ML-r2SCAN gives amorphous Si96Sc4 oxide (remark: a learned potential made the glass) an energy of formation per atom of -2.9 eV atom⁻¹.
ML-r2SCAN+D3 gives Se-S-As glass (23 at.% S and 18 at.% As, balance Se) (remark: a learned potential made the glass) an energy of formation per atom of 0.0 eV atom⁻¹.
ML-r2SCAN gives AlTaON glass (33.1 at.% Al, 6.8 at.% Ta, 47.5 at.% O and 12.6 at.% N) (remark: a learned potential made the glass) an energy of formation per atom of -2.6 eV atom⁻¹.
ML-r2SCAN predicts that aluminum silicon tantalum oxide glass (Si/(Al+Si+Ta) = 0.43, Ta/(Al+Si+Ta) = 0.12) (remark: a learned potential made the glass) has an energy of formation per atom of -3.0 eV atom⁻¹.
ML-r2SCAN+D3 gives Ge-Se-Si-As glass (27 at.% Se, 9 at.% Si and 8 at.% As, balance Ge) (remark: a learned potential made the glass) an energy of formation per atom of -0.1 eV atom⁻¹.
ML-r2SCAN+D3 gives amorphous As14Te86 (remark: a learned potential made the glass) an energy of formation per atom of 0.1 eV atom⁻¹.
ML-r2SCAN predicts that amorphous Ge40La37Sc23 oxynitride with 35% N (remark: a learned potential made the glass) has an energy of formation per atom of -2.4 eV atom⁻¹.
ML-r2SCAN gives amorphous As50La50 oxide (remark: a learned potential made the glass) an energy of formation per atom of -2.8 eV atom⁻¹.
ML-r2SCAN gives aluminum silicon lanthanum oxide glass (Si/(Al+Si+La) = 0.26, La/(Al+Si+La) = 0.1) (remark: a learned potential made the glass) an energy of formation per atom of -3.1 eV atom⁻¹.
ML-r2SCAN gives amorphous Sb60Y40 oxide (remark: a learned potential made the glass) an energy of formation per atom of -2.5 eV atom⁻¹.
ML-r2SCAN predicts that germanium aluminum lanthanum oxide glass (Al/(Ge+Al+La) = 0.28, La/(Ge+Al+La) = 0.06) (remark: a learned potential made the glass) has an energy of formation per atom of -2.5 eV atom⁻¹.
ML-r2SCAN+D3 gives S-Ge-Sb glass (20 at.% Ge and 13 at.% Sb, balance S) (remark: a learned potential made the glass) an energy of formation per atom of -0.2 eV atom⁻¹.
ML-r2SCAN predicts that amorphous Sb55Y24Mg14Ti7 oxide (remark: a learned potential made the glass) has an energy of formation per atom of -2.5 eV atom⁻¹.
ML-r2SCAN gives SiTiSrON glass (22.8 at.% Si, 11.2 at.% Ti, 2.2 at.% Sr, 51.1 at.% O and 12.8 at.% N) (remark: a learned potential made the glass) an energy of formation per atom of -2.6 eV atom⁻¹.
ML-r2SCAN predicts that lanthanum silicon titanium oxide glass (Si/(La+Si+Ti) = 0.28, Ti/(La+Si+Ti) = 0.12) (remark: a learned potential made the glass) has an energy of formation per atom of -3.5 eV atom⁻¹.
ML-r2SCAN+D3 gives Se-S-Si-As glass (26 at.% S, 20 at.% Si and 16 at.% As, balance Se) (remark: a learned potential made the glass) an energy of formation per atom of -0.3 eV atom⁻¹.
ML-r2SCAN+D3 gives Te-Si-Sb-Ga-Se glass (27 at.% Si, 20 at.% Sb, 12 at.% Ga and 8 at.% Se, balance Te) (remark: a learned potential made the glass) an energy of formation per atom of -0.1 eV atom⁻¹.
ML-r2SCAN gives SiScLaON glass (20.8 at.% Si, 15.3 at.% Sc, 3.1 at.% La, 43.7 at.% O and 17 at.% N) (remark: a learned potential made the glass) an energy of formation per atom of -2.7 eV atom⁻¹.
ML-r2SCAN+D3 predicts that amorphous Ge15Si19C6Se60 (remark: a learned potential made the glass) has an energy of formation per atom of -0.3 eV atom⁻¹.
ML-r2SCAN+D3 gives amorphous Sb18Ge11Si14Se57 (remark: a learned potential made the glass) an energy of formation per atom of -0.2 eV atom⁻¹.
ML-r2SCAN gives SiYSrON glass (18.1 at.% Si, 14.3 at.% Y, 9.7 at.% Sr, 39.4 at.% O and 18.6 at.% N) (remark: a learned potential made the glass) an energy of formation per atom of -2.7 eV atom⁻¹.
ML-r2SCAN predicts that SiLaTaON glass (12.9 at.% Si, 11.9 at.% La, 10.1 at.% Ta, 57.3 at.% O and 7.8 at.% N) (remark: a learned potential made the glass) has an energy of formation per atom of -3.0 eV atom⁻¹.
ML-r2SCAN gives SiLaAlON glass (27.4 at.% Si, 6 at.% La, 2.1 at.% Al, 59.3 at.% O and 5.2 at.% N) (remark: a learned potential made the glass) an energy of formation per atom of -2.9 eV atom⁻¹.
ML-r2SCAN predicts that titanium silicon aluminum oxide glass (Si/(Ti+Si+Al) = 0.36, Al/(Ti+Si+Al) = 0.07) (remark: a learned potential made the glass) has an energy of formation per atom of -2.9 eV atom⁻¹.
ML-r2SCAN+D3 gives Se-Ge-As-Si glass (19 at.% Ge, 17 at.% As and 15 at.% Si, balance Se) (remark: a learned potential made the glass) an energy of formation per atom of -0.2 eV atom⁻¹.
ML-r2SCAN predicts that amorphous Al46Te35Y19 oxide (remark: a learned potential made the glass) has an energy of formation per atom of -2.6 eV atom⁻¹.
ML-r2SCAN predicts that aluminum silicon oxide glass (Si/(Al+Si) = 0.42) (remark: a learned potential made the glass) has an energy of formation per atom of -3.0 eV atom⁻¹.
ML-r2SCAN predicts that SiYAlON glass (31 at.% Si, 5.8 at.% Y, 1.9 at.% Al, 36.8 at.% O and 24.5 at.% N) (remark: a learned potential made the glass) has an energy of formation per atom of -2.2 eV atom⁻¹.
ML-r2SCAN predicts that amorphous Si52Al36Mg12 oxide (remark: a learned potential made the glass) has an energy of formation per atom of -3.0 eV atom⁻¹.
ML-r2SCAN predicts that tantalum yttrium strontium oxide glass (Y/(Ta+Y+Sr) = 0.32, Sr/(Ta+Y+Sr) = 0.27) (remark: a learned potential made the glass) has an energy of formation per atom of -3.3 eV atom⁻¹.
ML-r2SCAN predicts that silicon aluminum oxide glass (Si$_{0.86}$Al$_{0.14}$O$_{1.93}$) (remark: a learned potential made the glass) has an energy of formation per atom of -2.9 eV atom⁻¹.
ML-r2SCAN+D3 predicts that amorphous As10Sb19Ga10S47Se14 (remark: a learned potential made the glass) has an energy of formation per atom of -0.3 eV atom⁻¹.